MoNi6V (space group P-3m1) by ML-r2SCAN => unscreened plasma energy of free electrons 3.04 eV
MgO6SrTaY (space group P21) by ML-r2SCAN => predicted gap slope with log volume -1.92 eV
F6TaTl (space group R-3m) by ML-r²SCAN shifted to the HSE06 gap => refractive index at long wavelengths 1.596
B2CaI8 (space group P42/m) by ML-r2SCAN => vibrational free energy (1000 K) -517 meV/atom